Estimates for ideal, clean interfaces

According to ML-estimated r2SCAN+rVV10, tetragonal CoPt(101) deposited on tetragonal BaHI(001) (remark: this method failed a lab check: work of separation) has a work of separation W_sep of 0.77 J/m². At the ML-estimated r2SCAN+rVV10 level, Rh(111) deposited on MgF2(100) (remark: this method failed a lab check: a work of adhesion's change between two substrates) shows a work of separation W_sep of 0.45 J/m².